Learned estimates of DFT results for materials that may not exist (not calculations):

crystal	symmetry	case	theory	remark	result
α-Ga2O3(0001) with a Rh2P overlayer	-	-	ML-r²SCAN	-	interfacial energy per unit area (γ_int) 1.70 J/m2
monoclinic MgHf4N5	C2/m, No. 12	-	ML-r²SCAN	-	B0 255 GPa
non-crystalline AlScOx (Al:Sc = 77:23)	-	-	ML-r²SCAN	a learned potential made the glass	predicted bandgap energy with band tails included 4.18 eV
amorphous In33Ga26Se41	-	-	ML-r²SCAN+rVV10	a learned potential made the glass	formation energy per atom (E_form) -0.42 eV per atom
triclinic HfMo6S8	P1, No. 1	-	ML-r²SCAN and r²SCAN+rVV10	-	high-frequency dielectric constant 14.8
triclinic KTlIn2Te6Se	P1, No. 1	-	ML-HSE	-	predicted band gap 1.39 eV
In0.3125Al0.6875As0.5Sb0.5/In0.875Al0.125As0.0625P0.9375 heterostructure, strained to InP (110)	-	-	ML-HSE06+SOC	this method failed a lab check	Ec(In0.875Al0.125As0.0625P0.9375) - Ec(In0.3125Al0.6875As0.5Sb0.5) -0.47 eV
GaSb0.625As0.375/Al0.8125Ga0.1875As0.75Sb0.25 heterostructure, strained to GaAs (001)	-	-	ML-HSE06+SOC	this method failed a lab check	Ev(GaAs0.375Sb0.625) - Ev(Al0.8125Ga0.1875As0.75Sb0.25) 0.82 eV
orthorhombic Zn14YSc3O20	Cmc21, No. 36	-	ML-r²SCAN	-	shear elastic modulus 45.3 GPa
monoclinic NaBaInSi2O7	P21/c, No. 14	V_{Ba}	ML-HSE	further charges may be stable	charge-state transition level (+/0) referenced to the VBM 0.41 eV
Ba2Mn2CrO9	P-1	-	ML-r²SCAN+U	-	B0 75 GPa
tetragonal CaSr2GaO4F	I4/mcm, No. 140	Ca–Sr antisite pair, charge: 0	ML-r²SCAN	-	total energy change on exchanging the positions of two nearby atoms 0.45 eV